According to an ML model of the study of adsorption in HSE06+D4 (starting from r²SCAN's structures), the (10-17) surface of PbBr [R-3m] has a HSE06+D4 adsorption energy of hydrogen of 0.55 eV.

At the ML-r²SCAN with HSE06 band edges level, N on Si's site in Mg3SiO [Pnma] (remark: further charges may be stable) shows an ε(0/+1) − Ev of 0.51 eV.

According to ML-r²SCAN, amorphous Al51Mg34As15 oxide (remark: a learned potential made the glass) has a per-atom formation energy of -2.87 eV atom⁻¹.

According to ML-r²SCAN+rVV10 with HSE06 band edges, Rh on Ge's site in Ge8Te7Se [R3m] (in the growth that favours it most) (remark: further charges may be stable) has a defect formation energy with EF halfway between the VBM and CBM of 0.97 eV.

At the ML-HSE06 + spin-orbit coupling level, Al0.875Ga0.125Sb/In0.375Al0.625Sb on In0.875Ga0.125Sb(001) (remark: this method failed a lab check) shows a band offset VBM(first layer) − VBM(second layer) of -0.01 eV.

At the ML model of the study of adsorption in HSE06+D4 (starting from r²SCAN's structures) level, the (100) surface of Ba-Ni-In compound BaNiIn4 [Pmma] shows an E_ads of OH (HSE06+D4) of -1.32 eV.

At the ML-HSE level, the rhenium gallium germanide ReGaGe [P4/nmm] shows a clamped-ion dielectric permittivity ε(∞) of 18.6.

At the ML-r²SCAN level, NaAlP2Se6 [P-31c] shows a formation energy of -0.61 eV atom⁻¹.

According to ML-r²SCAN, the lithium protactinium telluride Li3PaTe4 [Cmc2_1] has an effective mass of electrons of 15.0 m_e.

According to ML-r²SCAN+U, Rb2MnGe2O7 [P-42_1m] (remark: without LO-TO splitting) has a maximum zone-center phonon frequency (no LO-TO splitting) of 911 cm-1.

At the ML-r²SCAN+U level, the samarium zirconium oxide Sm4Zr3O12 [Pc] (remark: 4f levels left out) shows an estimated electronic band gap of 4.64 eV.

According to ML-r²SCAN+rVV10 with HSE06 band edges, R-3m RbLaSe2(10-14) on R-3m KLuS2(10-11) has a band offset VBM(film) − VBM(substrate) of 0.47 eV.

According to ML-RPBE, the (100) surface of rhodium diselenide (RhSe2) [Pa-3] has an energy of nitrogen adsorption with the revised Perdew–Burke–Ernzerhof (RPBE) functional of 2.22 eV.

At the ML model of a dielectric-dependent hybrid + spin-orbit coupling level, the junction between β-(Al0.75Ga0.25)2O3 and β-(Al0.625Ga0.375)2O3 (substrate: β-Al0.5In0.25Ga1.25O3(010)) (remark: this method failed a lab check) shows a band offset CBM(second layer) − CBM(first layer) of -0.18 eV.

At the ML-r²SCAN level, the yttrium technetium oxide Y2Tc2O7 [Fd-3m] shows a G of 102 GPa.

According to ML-r²SCAN with HSE06's shift, amorphous As5Ge18Se66Te11 (remark: a learned potential made the glass; this method failed a lab check) has an estimated Tauc band gap of 1.48 eV.

According to ML-r²SCAN and r²SCAN+rVV10, Fr2KRb8Cu2I13 [Cmcm] has a clamped-ion dielectric permittivity ε(∞) of 2.95.

According to ML-r²SCAN+rVV10, P-3m1 CaMg2Bi2(10-11) deposited on Pm-3m BaSnO3(110), lattice match 4 (remark: this method failed a lab check) has a separation work of 1.21 J/m2.

According to ML-r²SCAN, the (110) surface of antifluorite Be2Si (from the bulk band edges) has an ionization energy of 4.48 eV.

At the ML-r²SCAN with HSE06 band edges level, a Zr2Si contact to ZnO(000-1) (remark: this method failed a lab check) shows a Schottky barrier to the conduction band of 0.13 eV.

According to ML-r²SCAN, the (110) surface of Hf3Pd3Ga8 [Immm] has an E_vac − EF of 4.37 eV.

According to an ML model of a dielectric-dependent hybrid + spin-orbit coupling, the junction between β-Al0.25In0.5Ga1.25O3 and β-(In0.125Ga0.875)2O3 (substrate: β-Ga2O3(001)) (remark: this method failed a lab check) has a band offset CBM(second layer) − CBM(first layer) of 0.04 eV.

At the ML-r²SCAN+rVV10 with HSE06 band edges level, TiAl(101) on NaTaO3(001) (orthorhombic perovskite structure) shows a Schottky barrier to the conduction band of -0.04 eV.

At the ML-r²SCAN level, the Ni-Pd-Ga compound NiPdGa [C2/m] shows a bulk modulus B0 of 175 GPa.

According to ML-r²SCAN, the Y-Zn-Fe-Rh compound Y3ZnFe3Rh6 [P4/mmm] has a free-carrier plasma frequency of 3.21 eV.

At the ML-r²SCAN+rVV10 level, Sr2ZnSbAs [Cmc2_1] shows an effective mass of electrons of 0.37 m_e.

According to ML-r²SCAN+rVV10, bilayer TiVSe4 (remark: this method failed a lab check) has an interfacial work of separation of 0.349 J/m2.

According to ML-r²SCAN+rVV10 on a learned potential's paths, In migration by the interstitial mechanism in YZnInSe3 [Pnma] (charge: 1, path: the easiest) has a diffusion energy barrier of 0.36 eV.

At the ML-r²SCAN level, the La-Mg-Ga compound La2MgGa7 [P4mm] shows a free-carrier plasma frequency of 4.03 eV.

At the ML-r²SCAN, quasi-harmonic to first order level, the zirconium chromium manganese silicide Zr2CrMnSi [R3m] shows an average linear CTE at 300 K (r2SCAN) of 9.4 ppm/K.

According to ML-r²SCAN+rVV10, amorphous Hf0.56La0.4Al0.04O1.78 (remark: a learned potential made the glass) has a ρ of 7.83 g/cc.

According to ML-r²SCAN, the (001) surface of ordered MgHf0.5Zr0.5N2 [Pc] has a surface energy per unit area of 1.52 J/m2.